Estimates, from a fitted model

# ML-estimated band gap [electronvolts]
Hg0.99Mn0.01I is 2.3
Ge0.29TePb0.71 is 0.36
B1 Gd1 O8 Ta2 is 4.9
Cs2 Dy1 I6 Na1 is 3.8
Li0.5Zn0.46Ga0.5Ge1.54N3 is 3.4
CuDy0.92Nd0.08S2 is 2.2
LiNbCe0.0006Y0.007O3 is 3.9
Dy4Ti0.7Ge0.3Se4O4 is 0.56
La3Bi0.5B0.5O3S3 is 2.1
Si2C6O7 is 5.6
HgF0.06I0.94 is 2.2
Ba3.6Sr2.4Yb2Ge4O17 is 3.7
Mn0.2Zn0.8Bi2Te4 is 0.38
Eu0.07Gd0.93H3O3 is 5.6
VBiS2O8 is 2.3
Al1 Cl3 N3 Rb9 is 1.5
cubic C0.1N1.9 (Pa-3) is 7.1
Na0.94K0.06H3Se2O6 is 4.9
O12 P3 Pb3 Tm1 is 4.3
Rb1 Se11 Y7 is 1.9
Cs2AgBi0.49Sb0.51Br6 is 2.1
MgGeAs2 (magnesium germanium arsenide) is 1.5
CdAl2Se3.95S0.05 is 3.0
S3 Si1 is 3.0